Approximate values from a learned model for known or invented materials

Task: estimate the ML-r2SCAN+rVV10 result for a Fe(110) contact to 1L-GaSe.
Answer: unrelaxed work of separation 1.07 J/m²

Q: What does ML-r2SCAN+rVV10 give for monolayer arsenene on VTe2?
A: The unrelaxed work of separation is 0.26 J/m².

Q: What does ML-r2SCAN+rVV10 give for a Ta(111) contact to 1L-GaSe?
A: The unrelaxed work of separation is 5.28 J/m².

Task: estimate the ML-r2SCAN+rVV10 result for a Zn(0001) contact to 1L-Bi2Te3.
Answer: unrelaxed work of separation 0.45 J/m²

Q: What does ML-r2SCAN+rVV10 give for an AuAl2(111) contact to 1L-antimonene?
A: The unrelaxed work of separation is 0.87 J/m².

Task: estimate the ML-r2SCAN+rVV10 result for a RhTe2 contact to 1L-ZrS3.
Answer: unrelaxed work of separation 0.28 J/m²

Q: What does ML-r2SCAN+rVV10 give for a VS2 contact to 1L-ZrS3?
A: The unrelaxed work of separation is 0.29 J/m².

Task: estimate the ML-r2SCAN+rVV10 result for an IrTe2 contact to 1L-ZrS3.
Answer: unrelaxed work of separation 0.28 J/m²

Q: What does ML-r2SCAN+rVV10 give for a Ta(111) contact to 1L-HfS2?
A: The unrelaxed work of separation is 2.43 J/m².

Task: estimate the ML-r2SCAN+rVV10 result for monolayer SnS on Fe(110).
Answer: unrelaxed work of separation 3.09 J/m²

Q: What does ML-r2SCAN+rVV10 give for monolayer HfSe2 on Cu3Au(111)?
A: The unrelaxed work of separation is 0.75 J/m².

Task: estimate the ML-r2SCAN+rVV10 result for a Cr(110) contact to 1L-HfSe2.
Answer: unrelaxed work of separation 1.88 J/m²

Q: What does ML-r2SCAN+rVV10 give for a Sb(0001) contact to 1L-PbI2?
A: The unrelaxed work of separation is 0.19 J/m².

Task: estimate the ML-r2SCAN+rVV10 result for a VTe2 contact to 1L-InSe.
Answer: unrelaxed work of separation 0.25 J/m²

Q: What does ML-r2SCAN+rVV10 give for monolayer SnO on In(101)?
A: The unrelaxed work of separation is 0.37 J/m².

Task: estimate the ML-r2SCAN+rVV10 result for monolayer WS2 on In(101).
Answer: unrelaxed work of separation 0.40 J/m²